Cu2MgTe2 [R-3m], vacant copper site, Δμ at the growth limit of lowest defect ΔH_f | ML-r2SCAN with HSE06 band edges (remark: further charges may be stable) | formation energy ΔE_f with the Fermi level at the center of the bandgap: -0.61 eV
Cu2HgSiTe2S2 [C2], In on Cu's site, in the growth that favours it most | ML-r2SCAN with HSE06 band edges (remark: further charges may be stable) | formation energy ΔE_f with the Fermi level at the center of the bandgap: 1.26 eV
Ba3Al2P4 [C2/c], vacant phosphorus site, Δμ at the growth limit of lowest defect ΔH_f | ML-r2SCAN with HSE06 band edges (remark: further charges may be stable) | formation energy ΔE_f with the Fermi level at the center of the bandgap: 0.92 eV
ZrO2 [P21/c], Zr vacancy, in the growth that favours it most | ML-r2SCAN with HSE06 band edges (remark: further charges may be stable) | formation energy ΔE_f with the Fermi level at the center of the bandgap: 3.34 eV
Ca3ZnSe4 [I-42m], hydrogen interstitial defect | an ML model of the study of a defect (r2SCAN, against HSE06's band edges) (remark: further charges may be stable) | formation energy of the defect with the Fermi level at mid-gap, under growth conditions that favour it: 1.53 eV
Sr2In2O5 [Ima2], zinc-for-strontium substitution, Δμ at the growth limit of lowest defect ΔH_f | ML-r2SCAN with HSE06 band edges (remark: further charges may be stable) | formation energy ΔE_f with the Fermi level at the center of the bandgap: 1.27 eV
Mg2NF [I41/amd], Gd on Mg's site, in the growth that favours it most | ML-r2SCAN with HSE06 band edges (remark: further charges may be stable) | formation energy ΔE_f with the Fermi level at the center of the bandgap: 0.78 eV
wurtzite-derived Mg2PN3, oxygen-for-nitrogen substitution, Δμ at the growth limit of lowest defect ΔH_f | ML-r2SCAN with HSE06 band edges (remark: further charges may be stable) | formation energy ΔE_f with the Fermi level at the center of the bandgap: 1.30 eV
Cu3PSe2S2 [Pmn2_1], hydrogen interstitial defect | an ML model of the study of a defect (r2SCAN, against HSE06's band edges) (remark: further charges may be stable) | formation energy of the defect with the Fermi level at mid-gap, under growth conditions that favour it: 1.74 eV
ordered SiSe0.5S1.5 [Cm], vacant selenium site, Δμ at the growth limit of lowest defect ΔH_f | ML-r2SCAN+rVV10 with HSE06 band edges (remark: further charges may be stable) | formation energy ΔE_f with the Fermi level at the center of the bandgap: 1.60 eV
SrIn2S4 [Fddd], nickel-for-indium substitution, Δμ at the growth limit of lowest defect ΔH_f | ML-r2SCAN+rVV10 with HSE06 band edges (remark: further charges may be stable) | formation energy ΔE_f with the Fermi level at the center of the bandgap: 1.05 eV
Ba3Al4O9 [P-1], Na on Ba's site, in the growth that favours it most | ML-r2SCAN with HSE06 band edges (remark: further charges may be stable) | formation energy ΔE_f with the Fermi level at the center of the bandgap: 0.45 eV
BeSiAsP [I2_12_12_1], lithium-for-beryllium substitution, Δμ at the growth limit of lowest defect ΔH_f | ML-r2SCAN with HSE06 band edges (remark: further charges may be stable) | formation energy ΔE_f with the Fermi level at the center of the bandgap: 1.00 eV
CuInSeS [Cc], chlorine-for-sulfur substitution, Δμ at the growth limit of lowest defect ΔH_f | ML-r2SCAN with HSE06 band edges (remark: further charges may be stable) | formation energy ΔE_f with the Fermi level at the center of the bandgap: 0.50 eV
NaLiVAgS4 [P-1], V vacancy, in the growth that favours it most | ML-r2SCAN with HSE06 band edges (remark: further charges may be stable) | formation energy ΔE_f with the Fermi level at the center of the bandgap: 1.77 eV
YBiO3 [R3c], zinc interstitial defect | an ML model of the study of a defect (r2SCAN, against HSE06's band edges) (remark: further charges may be stable) | formation energy of the defect with the Fermi level at mid-gap, under growth conditions that favour it: 2.51 eV
Cs2BaP2O6 [R-3m], vacant oxygen site, Δμ at the growth limit of lowest defect ΔH_f | ML-r2SCAN with HSE06 band edges (remark: further charges may be stable) | formation energy ΔE_f with the Fermi level at the center of the bandgap: 0.80 eV
ordered ZnTe0.5S0.5 [I-42d], chlorine-for-sulfur substitution | an ML model of the study of a defect (r2SCAN, against HSE06's band edges) (remark: further charges may be stable) | formation energy of the defect with the Fermi level at mid-gap, under growth conditions that favour it: 0.49 eV
SiAs4S8 [F-43m], silicon on the arsenic site, Δμ at the growth limit of lowest defect ΔH_f | ML-r2SCAN+rVV10 with HSE06 band edges (remark: further charges may be stable) | formation energy ΔE_f with the Fermi level at the center of the bandgap: 1.21 eV
BaGaTbS3 [Cmcm], terbium on the gallium site, Δμ at the growth limit of lowest defect ΔH_f | ML-r2SCAN with HSE06 band edges (remark: further charges may be stable) | formation energy ΔE_f with the Fermi level at the center of the bandgap: 1.71 eV
NdBi2O4Cl [P4/mmm], magnesium-for-neodymium substitution, Δμ at the growth limit of lowest defect ΔH_f | ML-r2SCAN with HSE06 band edges (remark: further charges may be stable) | formation energy ΔE_f with the Fermi level at the center of the bandgap: 1.70 eV
Cu2HgSiS4 [Pmn2_1], mercury on the copper site, Δμ at the growth limit of lowest defect ΔH_f | ML-r2SCAN with HSE06 band edges (remark: further charges may be stable) | formation energy ΔE_f with the Fermi level at the center of the bandgap: 0.56 eV
SrGaTaO5 [C2/c], manganese-for-tantalum substitution, Δμ at the growth limit of lowest defect ΔH_f | ML-r2SCAN with HSE06 band edges (remark: further charges may be stable) | formation energy ΔE_f with the Fermi level at the center of the bandgap: 0.63 eV
TiVAgO5 [C2/m], silver interstitial, Δμ at the growth limit of lowest defect ΔH_f | ML-r2SCAN with HSE06 band edges (remark: further charges may be stable) | formation energy ΔE_f with the Fermi level at the center of the bandgap: 0.49 eV
ordered Mg0.5Cd0.5Se [P-4m2], fluorine-for-selenium substitution, Δμ at the growth limit of lowest defect ΔH_f | ML-r2SCAN+rVV10 with HSE06 band edges (remark: further charges may be stable) | formation energy ΔE_f with the Fermi level at the center of the bandgap: 1.23 eV
BiYS3 [P2_1/m], sulfur on the bismuth site, Δμ at the growth limit of lowest defect ΔH_f | ML-r2SCAN+rVV10 with HSE06 band edges (remark: further charges may be stable) | formation energy ΔE_f with the Fermi level at the center of the bandgap: 1.22 eV
NaCuTiS3 [Pnma], chromium-for-copper substitution, Δμ at the growth limit of lowest defect ΔH_f | ML-r2SCAN with HSE06 band edges (remark: further charges may be stable) | formation energy ΔE_f with the Fermi level at the center of the bandgap: 0.81 eV
Ca4Nb2O9 [Cmc2_1], vacant calcium site, Δμ at the growth limit of lowest defect ΔH_f | ML-r2SCAN with HSE06 band edges (remark: further charges may be stable) | formation energy ΔE_f with the Fermi level at the center of the bandgap: 1.32 eV
MgHgZn2Se4 [I-42m], nickel interstitial defect | an ML model of the study of a defect (r2SCAN+rVV10, against HSE06's band edges) (remark: further charges may be stable) | formation energy of the defect with the Fermi level at mid-gap, under growth conditions that favour it: 1.59 eV
BaCdSe2 [P-4m2], vacant cadmium site, Δμ at the growth limit of lowest defect ΔH_f | ML-r2SCAN+rVV10 with HSE06 band edges (remark: further charges may be stable) | formation energy ΔE_f with the Fermi level at the center of the bandgap: 1.16 eV
Bi4O4Se3 [Amm2], P on Se's site | an ML model of the study of a defect (r2SCAN, against HSE06's band edges) (remark: further charges may be stable) | formation energy of the defect with the Fermi level at mid-gap, under growth conditions that favour it: 5.82 eV
BiIn2Se4 [P4/nnc], Pt on Se's site, in the growth that favours it most | ML-r2SCAN+rVV10 with HSE06 band edges (remark: further charges may be stable) | formation energy ΔE_f with the Fermi level at the center of the bandgap: 1.87 eV